Surrogate-model predictions

crystal	method	remark	interfacial work of separation [J m-2]
CoF2(100) (P4_2/mnm)/CaP(10-10) (P-62m) interface	ML-estimated r2SCAN+rVV10	-	1.98
NaYS2(0001) (R-3m)/ThOS(001) (P4/nmm) interface	ML-estimated r2SCAN+rVV10	-	0.3
ZnAs(010) (Pbca)/Ba3As2O8(01-12) (R-3m) interface	ML-estimated r2SCAN+rVV10	-	0.73
Ni3C(01-12) (R-3c)/MgAl2C2(10-11) (P-3m1) interface	ML-estimated r2SCAN+rVV10	this method failed a lab check: work of separation	3.27
Te(10-10) (P3_121)/KN3(100) (I4/mcm) interface	ML-estimated r2SCAN+rVV10	-	0.21
Pm-3m AuZn(111) on Pm-3m LaMg(110)	ML-estimated r2SCAN+rVV10	-	2.65
In(101) deposited on NbN(110) (rock salt structure)	ML-estimated r2SCAN+rVV10	this method has passed no lab check, and failed one on pairs that react	2.09
Sb2Te(0001) (P-3m1)/La2O3(0001) (P-3m1) interface	ML-estimated r2SCAN+rVV10	this method failed a lab check: work of separation	0.31